Approximate values from a learned model for possibly hypothetical materials (not simulated directly)

When Fm-3m NaF(100) on Pnma PtSi(101) is calculated with ML-r2SCAN+rVV10 (remark: this method failed a lab check), the work of separation is 0.47 J/m^2.